# Properties predicted by machine learning for real and hypothetical materials

Formula	Space group	Functional	Minimum Drude plasma frequency over polarization directions [eV]
AlAu<sub>6</sub>Ge	I4/mmm, tetragonal	ML-r²SCAN	5.7
SnMgY	P-62m, hexagonal	ML-r²SCAN	1.7
VNbTi	P4/nmm, tetragonal	ML-r²SCAN	2.9
Y<sub>2</sub>Zr<sub>6</sub>S	C2/m, monoclinic	ML-r²SCAN	1.9
Ag<sub>2</sub>PtSr<sub>5</sub>	C2/c, monoclinic	ML-r²SCAN	2.0
Ru<sub>12</sub>CoCr<sub>9</sub>Mn<sub>2</sub>	R-3m, rhombohedral	ML-r²SCAN	2.6
Co4ZnIn5	P4/mmm	ML-r²SCAN	2.2
Zn8GaTi6	P-3	ML-r²SCAN	2.0
Gd5Hf3Ti2Ge5	Cmmm	ML-r²SCAN	1.6
Pd5Pt5Au2	P-1	ML-r²SCAN	4.7
Dy2InSe	P63/mmc, hexagonal	ML-r²SCAN	2.5
Al<sub>3</sub>ScLa<sub>2</sub>	P6<sub>3</sub>/mmc, hexagonal	ML-r²SCAN	2.6
YIr<sub>2</sub>ScPr	Cmmm, orthorhombic	ML-r²SCAN	2.7
RuIrTe<sub>4</sub>	P2<sub>1</sub>/c, monoclinic	ML-r²SCAN	2.5
Ba2Ni4Mg3	Cmce	ML-r²SCAN	2.0
BaZr2Mn3Al	R-3m	ML-r²SCAN	1.3
ZnPd<sub>3</sub>Ta<sub>2</sub>Si<sub>4</sub>	P-4m2, tetragonal	ML-r²SCAN	1.9
AlNi<sub>2</sub>Y<sub>2</sub>	Immm, orthorhombic	ML-r²SCAN	2.8
La2Rh2Zn3	C2/m	ML-r²SCAN	2.9
Sr2Pd6AuGa	C2/m	ML-r²SCAN	3.0
Zn<sub>2</sub>Au<sub>3</sub>Pd<sub>3</sub>	P-62m, hexagonal	ML-r²SCAN	5.9
AuPdCr<sub>2</sub>Hf<sub>4</sub>	R-3m, rhombohedral	ML-r²SCAN	3.3
Pd<sub>2</sub>BSe	P6<sub>3</sub>/mmc, hexagonal	ML-r²SCAN	3.5
Ga<sub>17</sub>La<sub>2</sub>	R-3m, rhombohedral	ML-r²SCAN	4.7